| Compound | Functional | Remark | Result |
|---|---|---|---|
| lead metastannate/BaSnxTi1−xO3 (x = 0.5) interface on LaScO3(001) | an ML model of a dielectric-dependent hybrid + SOC | this method failed a lab check | conduction band offset Ec(BaSn0.5Ti0.5O3) − Ec(PbSnO3) 1.00 eV |
| sodium niobate/Sr0.5Pb0.5Zr0.75Sn0.25O3 interface on KNbO3(001) | an ML model of a dielectric-dependent hybrid + SOC | this method failed a lab check | conduction band offset Ec(Sr0.5Pb0.5Zr0.75Sn0.25O3) − Ec(NaNbO3) 1.78 eV |
| LaAlxY1−xO3 (x = 0.5)/Y0.5Bi0.5Al0.25Lu0.75O3 interface on Ba0.5Sr0.5TiO3(001) | an ML model of a dielectric-dependent hybrid + SOC | this method failed a lab check | conduction band offset Ec(Y0.5Bi0.5Al0.25Lu0.75O3) − Ec(LaAl0.5Y0.5O3) -1.61 eV |
| lanthanum indate/strontium hafnate interface on SrTiO3(001) | an ML model of a dielectric-dependent hybrid + SOC | this method failed a lab check | conduction band offset Ec(SrHfO3) − Ec(LaInO3) 0.65 eV |
| sodium antimonate/AgTaxSb1−xO3 (x = 0.75) interface on SrTiO3(001) | an ML model of a dielectric-dependent hybrid + SOC | this method failed a lab check | conduction band offset Ec(AgTa0.75Sb0.25O3) − Ec(NaSbO3) 1.35 eV |
| sodium niobate/sodium tantalate interface on SrTiO3(001) | an ML model of a dielectric-dependent hybrid + SOC | this method failed a lab check | conduction band offset Ec(NaTaO3) − Ec(NaNbO3) 0.75 eV |
| β-Al1.25In0.5Ga0.25O3/β-AlxIn1−xGaO3 (x = 0.75) interface on β-In0.5Ga1.5O3(−201) | an ML model of a dielectric-dependent hybrid + SOC | this method failed a lab check | conduction band offset Ec(β-Al0.75In0.25GaO3) − Ec(β-Al1.25In0.5Ga0.25O3) -0.22 eV |
| β-In0.25Ga1.75O3/β-Al1.5In0.5O3 on β-AlIn0.25Ga0.75O3(001) | an ML model of a dielectric-dependent hybrid + SOC | this method failed a lab check | conduction band offset Ec(β-Al1.5In0.5O3) − Ec(β-In0.25Ga1.75O3) 0.97 eV |
| β-(AlxIn1−x)2O3 (x = 0.75)/β-(AlxGa1−x)2O3 (x = 0.75) interface on β-Ga2O3(010) | an ML model of a dielectric-dependent hybrid + SOC | this method failed a lab check | conduction band offset Ec(β-Al1.5Ga0.5O3) − Ec(β-Al1.5In0.5O3) 0.66 eV |
| yttrium scandate/PbHfxGe1−xO3 (x = 0.25) interface on SrZrO3(001) | an ML model of a dielectric-dependent hybrid + SOC | this method failed a lab check | conduction band offset Ec(PbHf0.25Ge0.75O3) − Ec(YScO3) -2.65 eV |
| KTa0.5Nb0.5O3/Ba0.5Ca0.5HfO3 on LaScO3(001) | an ML model of a dielectric-dependent hybrid + SOC | this method failed a lab check | conduction band offset Ec(Ba0.5Ca0.5HfO3) − Ec(KTa0.5Nb0.5O3) 2.42 eV |
| BaHfxTi1−xO3 (x = 0.75)/lanthanum indate interface on NaSbO3(001) | an ML model of a dielectric-dependent hybrid + SOC | this method failed a lab check | conduction band offset Ec(LaInO3) − Ec(BaHf0.75Ti0.25O3) 0.87 eV |
| SrxPb1−xZrO3 (x = 0.5)/lead hafnate interface on PrScO3(001) | an ML model of a dielectric-dependent hybrid + SOC | this method failed a lab check | conduction band offset Ec(PbHfO3) − Ec(Sr0.5Pb0.5ZrO3) -0.99 eV |
| NaTaO3/KTaO3 on PbHf0.5Ti0.5O3(001) | an ML model of a dielectric-dependent hybrid + SOC | this method failed a lab check | conduction band offset Ec(KTaO3) − Ec(NaTaO3) -0.36 eV |
| β-(InxGa1−x)2O3 (x = 0.125)/β-(AlxGa1−x)2O3 (x = 0.75) interface on β-Al0.25In0.25Ga1.5O3(−201) | an ML model of a dielectric-dependent hybrid + SOC | this method failed a lab check | conduction band offset Ec(β-Al1.5Ga0.5O3) − Ec(β-In0.25Ga1.75O3) 1.17 eV |
| lead metastannate/potassium tantalate interface on LaScO3(001) | an ML model of a dielectric-dependent hybrid + SOC | this method failed a lab check | conduction band offset Ec(KTaO3) − Ec(PbSnO3) 0.08 eV |
| Sr0.5Pb0.5Sn0.75Ti0.25O3/Y0.5Bi0.5In0.5Lu0.5O3 interface on Sr0.5Pb0.5Sn0.75Ti0.25O3(001) | an ML model of a dielectric-dependent hybrid + SOC | this method failed a lab check | conduction band offset Ec(Y0.5Bi0.5In0.5Lu0.5O3) − Ec(Sr0.5Pb0.5Sn0.75Ti0.25O3) 0.73 eV |
| silver niobate/KxNa1−xTaO3 (x = 0.5) interface on CaZrO3(001) | an ML model of a dielectric-dependent hybrid + SOC | this method failed a lab check | conduction band offset Ec(K0.5Na0.5TaO3) − Ec(AgNbO3) 0.76 eV |
| KTaxNb1−xO3 (x = 0.5)/SrxPb1−xTiO3 (x = 0.5) interface on GdScO3(001) | an ML model of a dielectric-dependent hybrid + SOC | this method failed a lab check | conduction band offset Ec(Sr0.5Pb0.5TiO3) − Ec(KTa0.5Nb0.5O3) 0.31 eV |
| β-Al0.5In0.25Ga1.25O3/β-AlGaO3 on β-Al0.75Ga1.25O3(001) | an ML model of a dielectric-dependent hybrid + SOC | this method failed a lab check | conduction band offset Ec(β-AlGaO3) − Ec(β-Al0.5In0.25Ga1.25O3) 0.80 eV |
| SrZr0.75Sn0.25O3/LaScO3 on PbSnO3(001) | an ML model of a dielectric-dependent hybrid + SOC | this method failed a lab check | conduction band offset Ec(LaScO3) − Ec(SrZr0.75Sn0.25O3) 0.40 eV |
| β-Al0.75In0.5Ga0.75O3/β-Al1.25In0.5Ga0.25O3 interface on β-Al1.25In0.5Ga0.25O3(−201) | an ML model of a dielectric-dependent hybrid + SOC | this method failed a lab check | conduction band offset Ec(β-Al1.25In0.5Ga0.25O3) − Ec(β-Al0.75In0.5Ga0.75O3) 0.42 eV |
| KTaxNb1−xO3 (x = 0.5)/BaxCa1−xSnO3 (x = 0.5) interface on LaInO3(001) | an ML model of a dielectric-dependent hybrid + SOC | this method failed a lab check | conduction band offset Ec(Ba0.5Ca0.5SnO3) − Ec(KTa0.5Nb0.5O3) 0.02 eV |
| strontium stannate/BiLuO3 interface on KNbO3(001) | an ML model of a dielectric-dependent hybrid + SOC | this method failed a lab check | conduction band offset Ec(BiLuO3) − Ec(SrSnO3) 1.00 eV |